Surrogate-model predictions

formula, space group, case, method, result
m-ZrO₂, -, complex of Ga at the Zr position and B at the Zr position (Ga(Zr)–B(Zr)), surrogate hybrid DFT (HSE06), association energy for Fermi level at the host's own trapped hole's level (isolated defects minus complex) 1.11 eV
monoclinic HfZrO₄, Pc, "complex of Lu at the Zr position and La at the Hf position (Lu(Zr)–La(Hf)), ordered alloy", surrogate hybrid DFT (HSE06), association energy for (La(Hf)-Lu(Zr))⁰ formed from La(Hf)⁺¹ + Lu(Zr)⁻¹ (isolated defects minus complex) 0.72 eV
zinc-blende InP, F4̄3m, complex of an interstitial vanadium atom and an interstitial vanadium atom, estimated hybrid DFT (HSE06), association energy for (vanadiumᵢ-vanadiumᵢ)⁺³ formed from vanadiumᵢ⁺¹ + vanadiumᵢ⁺² (isolated defects minus complex) 0.06 eV
alpha-Ge, -, complex of an interstitial Cr atom and substitutional Bi (Crᵢ–Bi(Ge)), ML-predicted hybrid DFT (HSE06), association energy for (Bi(Ge)-Crᵢ)⁺¹ formed from Bi(Ge)⁺¹ + Crᵢ⁰ (isolated defects minus complex) 0.21 eV
2H-MoS₂, -, complex of an interstitial Ni atom and Re at the Mo position (Niᵢ–Re(Mo)), ML-estimated hybrid DFT (HSE06), association energy for (Re(Mo)-Niᵢ)⁰ formed from Re(Mo)⁰ + Niᵢ⁰ (isolated defects minus complex) 0.09 eV
rutile TiO2, P42/mnm, "Te on O's site next to interstitial vanadium (V, which isn't a vacancy)", ML-estimated hybrid DFT (HSE06), association energy for neutral defects (isolated defects minus complex) 0.27 eV
HfSiO4, I41/amd, Ge on Hf's site next to W on Si's site, surrogate hybrid DFT (HSE06), association energy for (Ge(Hf)-W(Si))⁺² formed from Ge(Hf)⁰ + W(Si)⁺² (isolated defects minus complex) 0.35 eV
β-Si₃N₄, -, complex of a N monovacancy and Sr at the Si position (V(N)–Sr(Si)), estimated hybrid DFT (HSE06), association energy for (Sr(Si)-V(N))⁻¹ formed from Sr(Si)⁻² + V(N)⁺¹ (isolated defects minus complex) 4.23 eV